Rough figures, taken from calculations and perturbed at random

approximate HSE06 predicts that an empty O lattice site in the first coordination shell of substitutional Y on the Zr site in monoclinic ZrO2 has a fixed-charge binding energy (q = -1) of -0.18 eV. approximate HSE06 predicts that a vacancy of Y next to interstitial H in C-type Y2O3 (remark: the host may rearrange around v_Y–H_i(+2); the host may rearrange around v_Y(+1)) has a binding energy of the +2 complex of 0.84 eV. approximate HSE06 predicts that the nearest-neighbour configuration of Zn substituting for Ga and In on the Ga sublattice in monoclinic Ga2O3 has a binding energy (positive if they attract) (between neutral defects) of -0.41 eV. approximate HSE06 predicts that the F_O-V_O pair in theta-Al2O3 has a pair binding energy (F_O(+1) + v_O(+2) → F_O–v_O(+3)) of -0.49 eV.